Estimated by a model fitted to DFT

Compound  Symmetry  Case  Method  Migration energy [eV]
ZrO2  P42/nmc  Mn on interstitial sites carrying total charge 0, tetragonal  ML-estimated r2SCAN  1.38